Values estimated by a neural network (not calculations)

Nb4Co5As5 in I-4 by ML-r²SCAN with spin–orbit coupling → conduction spin splitting coefficient α 0.0718 eV Å